Values estimated by a neural network for real and hypothetical materials

We ran ML-r²SCAN+rVV10 with HSE06 band edges on K₂MgH₄(001) with a LaOBr(001) overlayer and found that its valence offset (film less substrate) is -3.30 eV.

When ordered AuIn₀.₅Al₀.₅Se₂ in I-4, #82 is calculated with ML-r²SCAN+rVV10, the mean lattice thermal conductivity with one isotope of each element at 300 K by the Boltzmann equation in r2SCAN is 0.34 W/(m K).

When a (010)-oriented Hf₅Ta₂N₂ surface in C2/m, #12 is calculated with ML-DFT (r2SCAN), the surface energy is 2.06 J/m2.

We ran ML-r²SCAN+U on Mn₂BiNiO₆ in I4/m, #87 and found that its hole mass is 1.46 m_e.

When single-layer PtS₂ supported on Ti₃C₂Cl₂ is calculated with ML-r²SCAN+rVV10 with HSE06 band edges (remark: this method failed a lab check), the electron barrier is 0.45 eV.

When La solute in Ni at 750 K is calculated with ML-DFT (r2SCAN), the free energy of segregation to grain boundaries is -2.19 eV.

When a LuB₂/GaP(110) stack is calculated with ML-DFT (r2SCAN), the interface energy is 0.84 J/m².

When Ca₂TeF₂ in P-3m1, #164 is calculated with ML-DFT (r2SCAN), the hole mass is 0.86 m_e.

When interstitial Y (Yᵢ) diffusion in CaYAgSe₃ in Cmcm, #63 (ion charge: 2, path: the easiest) is calculated with ML-r²SCAN on a learned potential's paths, the migration barrier is 1.33 eV.

We ran ML-r²SCAN, from the Fermi surface on Ta₃ZnNi₂ in Fmm2, #42 and found that its mean plasma frequency is 3.54 eV.

We ran ML-r²SCAN+rVV10 with HSE06 band edges on SrCaSn(001) with a BiGaO₃(001) overlayer and found that its valence offset (film less substrate) is -2.72 eV.

We ran ML-r²SCAN+rVV10 on Sr2LaAlO5 in Ima2 and found that its estimated band gap is 3.99 eV.

When Na4V4SnO13 in R-3 is calculated with ML-DFT (r2SCAN), the electron effective mass is 8.6 m_e.

We ran ML-DFT (r2SCAN) on IrPdIn₂ in P-3, #147 and found that its formation energy is -0.34 eV/atom.

We ran ML-DFT (r2SCAN) on a single Cu ↔ Si site swap in YCu₂Si₂ in I4/mmm, #139 (charge: 0) and found that its energy to exchange two nearby atoms is 1.59 eV.

When a (111)-oriented Cu₃Zn₂ surface in P4/m, #83 is calculated with ML-DFT (r2SCAN), the surface energy is 1.42 J/m2.